Surrogate-model predictions

When LuS(100)/Cs2TeCl6(111) is calculated with surrogate r2SCAN+rVV10 (remark: this method failed a lab check: work of separation), the W_sep is 1.3 J/m^2.
When TlErS2(0001)/SnSe(100) (Pnma) is calculated with surrogate r2SCAN+rVV10, the W_sep is 0.2 J/m^2.
We ran surrogate r2SCAN+rVV10 on Pt(110)/YMg(100) and found that its W_sep is 5.5 J/m^2.
When Fd-3m Si(100) on I-42d SiO2(001) is calculated with surrogate r2SCAN+rVV10, the W_sep is 2.1 J/m^2.